# Predictions of a model fitted to DFT for possibly hypothetical materials

formula & method & remark & result \\
\hline
AlAs0.3125Sb0.6875/Al0.5625Ga0.4375As0.4375Sb0.5625 on InAs0.8125P0.1875(001) & ML-HSE06 + spin-orbit coupling & this method failed a lab check & valence band offset (AlAs₀.₃₁₂₅Sb₀.₆₈₇₅ relative to Al₀.₅₆₂₅Ga₀.₄₃₇₅As₀.₄₃₇₅Sb₀.₅₆₂₅) -0.17 eV \\
Hg0.25Mg0.75S0.375Se0.3125Te0.3125/CdS0.375Se0.625 on GaSb(001) & ML-HSE06 + spin-orbit coupling & this method failed a lab check & valence band offset (Hg₀.₂₅Mg₀.₇₅S₀.₃₇₅Se₀.₃₁₂₅Te₀.₃₁₂₅ relative to CdS₀.₃₇₅Se₀.₆₂₅) 0.17 eV \\
GaAs/AlAsP (P fraction 0.625) interface, (110) orientation, at the in-plane lattice constant of Ge & ML-HSE06 + spin-orbit coupling & this method failed a lab check & valence band offset (GaAs relative to AlAs₀.₃₇₅P₀.₆₂₅) 0.79 eV \\
InGaAs (In fraction 0.0625)/InGaP (In fraction 0.4375) interface, (001) orientation, at the in-plane lattice constant of GaAs & ML-HSE06 + spin-orbit coupling & this method failed a lab check & valence band offset (In₀.₀₆₂₅Ga₀.₉₃₇₅As relative to In₀.₄₃₇₅Ga₀.₅₆₂₅P) 0.49 eV \\
Al₀.₆₈₇₅Ga₀.₃₁₂₅As₀.₃₇₅P₀.₆₂₅/InGaAs (In fraction 0.4375) interface, (001) orientation, at the in-plane lattice constant of In₀.₂₅Ga₀.₇₅As & ML-HSE06 + spin-orbit coupling & this method failed a lab check & valence band offset (Al₀.₆₈₇₅Ga₀.₃₁₂₅As₀.₃₇₅P₀.₆₂₅ relative to In₀.₄₃₇₅Ga₀.₅₆₂₅As) -0.52 eV \\
Al₀.₆₂₅Ga₀.₃₇₅As₀.₉₃₇₅Sb₀.₀₆₂₅/Si interface, (110) orientation, at the in-plane lattice constant of Ge & ML-HSE06 + spin-orbit coupling & this method failed a lab check & valence band offset (Al₀.₆₂₅Ga₀.₃₇₅As₀.₉₃₇₅Sb₀.₀₆₂₅ relative to Si) -0.12 eV \\
AlAsP (P fraction 0.3125)/Al₀.₃₁₂₅Ga₀.₆₈₇₅As₀.₇₅P₀.₂₅ interface, (001) orientation, at the in-plane lattice constant of GaAs₀.₈₇₅Sb₀.₁₂₅ & ML-HSE06 + spin-orbit coupling & this method failed a lab check & valence band offset (AlAs₀.₆₈₇₅P₀.₃₁₂₅ relative to Al₀.₃₁₂₅Ga₀.₆₈₇₅As₀.₇₅P₀.₂₅) -0.43 eV \\
InP/HgMgSe (Hg fraction 0.4375) interface, (001) orientation, at the in-plane lattice constant of GaSb & ML-HSE06 + spin-orbit coupling & this method failed a lab check & valence band offset (InP relative to Hg₀.₄₃₇₅Mg₀.₅₆₂₅Se) 0.55 eV \\